crystal & space group & system & theory & remark & result \\
\hline
La2GePt2 & P4/mbm & - & ML-r²SCAN & probably metallic, and in good metals electrons carry most of the heat & glass limit of κ_lat 0.462 W m-1 K-1 \\
Zn16Ga4Co6IrS2 & P2/m & - & ML-r²SCAN & - & spectral reflectance R(λ) at 550 nm 49.1 % \\
HgGa2Se4 & I-4 & - & ML-HSE06 & - & reflectance R (hν < Eg) 0.205 \\
SrCu2Al5 & Immm & - & ML-r²SCAN & - & Young's modulus E 149 GPa \\
Sc5Sn & R32 & - & ML-r²SCAN & - & heat capacity per unit mass at constant volume and 298 K 0.417 J g⁻¹ K⁻¹ \\
Fe2BP3S12 & P63/m & T = 300 K & ML-r²SCAN+U & - & median phonon group velocity (heat-carrying modes) 2.47 km s⁻¹ \\
CuAu(101) on a NaF(110) substrate & - & - & ML-r²SCAN+rVV10 & this method failed a lab check & equilibrium wetting angle θeq 126 degrees \\
BaRh4Zn6 & P-6m2 & - & ML-r²SCAN & - & imaginary part of the dielectric constant at a wavelength of 633 nm 22.0 \\
La4MgTi12SnC5 & R3m & - & ML-r²SCAN & - & absorptive part of the interband relative permittivity at 3 eV 13.1 \\
YNi4Cu3O12 & Im-3 & - & ML-r²SCAN+U & - & DOS spin polarization at EF 100 % \\
Ni6VW & Cmmm & - & ML-r²SCAN & - & density of states at the Fermi level with spin-orbit coupling 0.69 per eV per atom \\
Al2Tl12Pd7Rh9 & Pmmn & - & ML-r²SCAN & - & bulk modulus 112 GPa \\
Y2Sc4S9 & C2/m & - & ML-r²SCAN + SOC & - & SOC-corrected r2SCAN band gap 1.56 eV \\
NaAgPa2Te6 & R3 & - & ML-r²SCAN + SOC & - & SOC-corrected r2SCAN band gap 0.66 eV \\
SiSe2 & P21/c & V_Si & ML-r²SCAN with HSE06 band edges & further charges may be stable & (1+/0) thermodynamic transition level below the conduction band edge 2.64 eV \\
Sr2Mn2GeO8 & C2/m & - & ML-r²SCAN+U and HSE06 & - & absolute infrared intensity of the most intense band 2297 km/mol \\